Surrogate-model predictions for known or invented materials:

## CaAgP in P63/mmc
ML-r2SCAN+rVV10 results
c$_{v}$ at 298 K: 0.391 J g⁻¹ K⁻¹